Estimated by a model fitted to DFT

ML-predicted HSE06 predicts that a nearest-neighbor pair of N replacing an O atom and As in place of one Hf atom in monoclinic HfO2 has a stabilization energy of the pair in As_Hf(-3) + N_O(-1) → As_Hf–N_O(-4) of -0.63 eV.
surrogate HSE06 gives Ru on C's site next to interstitial C in 4H-SiC (remark: shallow levels aren't counted) a CBM-referenced depth of ε(+2/+1) of 1.78 eV.